Formula, Space group, Method, Remark, Result
FeTi16V7O40, P-1, ML-r²SCAN+U, -, effective mass (holes) 17.3 mₑ
Co4Pb(100) surface, "P2/m, no. 10", ML-r2SCAN, -, work function φ 4.18 eV
"glassy Hf–Te–Ge–La–O (16.1 at.% Hf, 10.4 at.% Te, 5.7 at.% Ge, 1.3 at.% La and 66.4 at.% O)", -, ML-r²SCAN with HSE06's shift, a learned potential made the glass; this method failed a lab check, predicted E_g (Tauc) 4.16 eV
MoAu5P4, "P21/m, no. 11", ML-r2SCAN, -, shear modulus of elasticity 34.0 GPa
"glassy Al–Si–Y–Ti–O (20.3 at.% Al, 8.3 at.% Si, 5.6 at.% Y, 3.4 at.% Ti and 62.3 at.% O)", -, an ML model of a learned potential, -, mass density 3.20 g/cc
"Cd0.875Zn0.125Se/GaP0.5625As0.4375 heterojunction, strained to GaAs (001)", -, ML-HSE06 + spin-orbit coupling, this method failed a lab check, ΔE_v (first layer relative to the second layer) -0.45 eV
La2OsRh3(0001) surface, "R-3m, no. 166", ML-r2SCAN, -, specific surface energy 1.47 J/m2
Hf in Ti at 500 K, -, ML-r2SCAN, -, grain-boundary segregation free energy ΔG_seg -0.15 eV